Output of a DFT surrogate for possibly hypothetical materials (not simulated directly).

With ML-r2SCAN with HSE06's shift, we obtain for Ta0.65Ga0.2Ge0.15O2.225 glass (remark: a learned potential made the glass; this method failed a lab check) a predicted optical band gap (Tauc) of 4.82 eV.

With ML-r2SCAN+rVV10, we obtain for Ca3Mg2As2Se2 (space group P-3m1) an enthalpy of formation of -1.66 eV/atom.